Approximate values from a learned model for possibly hypothetical materials (not simulated directly):

ML-r2SCAN run on Ti4Ag4C3 (Pbam), neutral Ti vacancy, Ti-rich finished: defect formation energy = 4.36 eV